ML-r2SCAN gives Mg4PtTa (F-43m, No. 216) an imaginary part of the interband dielectric function at 0.75 eV of 42.